Properties predicted by machine learning for known or invented materials (not first-principles results).

amorphous Ta82Sc18 oxide by ML-r2SCAN+rVV10 (remark: a learned potential made the glass) -> avg. CN of cations 5.76
C11H9Cl2NO5 (space group P-1) by ML-r2SCAN+rVV10 -> mdh* 8.4 m0
hexagonal Au2Ni3Al (space group No. 194) by ML-DFT (r2SCAN) -> reflectivity for light of wavelength 650 nm 62.7 %
Zr6NiO2 (space group P-3m1) by ML-DFT (r2SCAN) -> reflectivity at the dip 49.6 %
hexagonal Hf3Ni2Ir4Pt9 (space group No. 174) by ML-DFT (r2SCAN) -> T_vis of a 10 nm film 17.7 %
monoclinic NaCuCrF6(11-1) slab (space group No. 15) by ML-r2SCAN+U -> predicted surface bandgap Eg 1.04 eV
CuMgO2 (space group Cmme), at 300 K by ML-DFT (r2SCAN) -> thermal diffusivity of the lattice 5.4 mm²/s
hexagonal Sc3Pt2MnSn3 (space group No. 189) by ML-DFT (r2SCAN) -> stiffness coefficient c13 80 GPa